junction between AgNbO₃ and CaTi₀.₅Zr₀.₅O₃, (001) orientation, at the in-plane lattice constant of NaTa₀.₅Sb₀.₅O₃
functional: an ML model of a dielectric-dependent hybrid+SOC
remark: this method failed a lab check
ΔEc (CaZr₀.₅Ti₀.₅O₃ relative to AgNbO₃): 1.58 eV